Crystal, Symmetry, Case, Functional, Remark, Result
AlSb0.0625As0.9375/In0.25Al0.6875Ga0.0625As0.375P0.625 grown on GaAs0.875P0.125(001), -, -, ML-HSE06 + SOC, this method failed a lab check, electron barrier from the first layer into the second 0.03 eV
monoclinic WVTe4, Cm, (0 1 0) slab, ML-r2SCAN+rVV10, -, surface energy 0.75 J/m²
Al0.9375Ga0.0625As0.3125P0.25Sb0.4375/Ge0.78125Si0.21875 grown on Ge0.90625Sn0.09375(001), -, -, ML-HSE06 + SOC, this method failed a lab check, electron barrier from the first layer into the second -0.19 eV
glassy B29.3Si13.8O27.3N29.6, -, -, ML-r2SCAN+rVV10, a learned potential made the glass, density 2.21 g/cm³
TiSi on SiGe(110), -, -, ML-r2SCAN with HSE06 band edges, this method failed a lab check, electron barrier 0.61 eV
NaTaO3/KNbO3 grown on AgNbO3(001), -, -, an ML model of a dielectric-dependent hybrid + SOC, this method failed a lab check, electron barrier from the first layer into the second -1.15 eV
rhombohedral VBe15S16, R3m, (11-20) slab, ML-DFT (r2SCAN), -, ionization potential 5.06 eV
triclinic ZnPt7, P-1, -, ML-DFT (r2SCAN), -, resistivity at 300 K 22.7 μΩ cm
rhombohedral Hg3Cu6As4S12, R3, Ge(As) defect, ML-r2SCAN with HSE06 band edges, further charges may be stable, transition level above valence band (0/-1) 0.03 eV
cubic SnRb2F6, Fm-3m, -, ML-r2SCAN+rVV10, -, bulk modulus 23.9 GPa
trigonal Th2CsAs3, P-3m1, -, ML-DFT (r2SCAN), without LO-TO splitting, top optical phonon 191 cm⁻¹
CuZn(110) on Mo-ended Mo3Si(001) (A15 structure), -, -, ML-r2SCAN+rVV10, this method failed a lab check, work of separation 3.20 J/m²